Estimates for ideal, clean interfaces

crystal, functional, remark, ideal work of separation [J/m^2]
Ba(110)/ZrO₂(001) (tetragonal zirconia structure), ML-estimated r2SCAN+rVV10, this method failed a lab check: a work of adhesion's change between two substrates, 1.28
SiO₂(101) (I4̄2d) with an orthorhombic SrCaSn(001) overlayer, ML-estimated r2SCAN+rVV10, -, 2.61